Q: What does ML-r2SCAN give for Zn2GeSiN4 in Pc (temperature: 300)?
A: The lattice contribution to the thermal conductivity at 300 K (directional average, single isotope per element, r2SCAN + BTE) is 54 W/mK.

Q: What does ML-r2SCAN give for AuLiS in Fddd (remark: without LO-TO splitting)?
A: The highest-frequency Γ mode without LO–TO splitting is 367 cm^-1.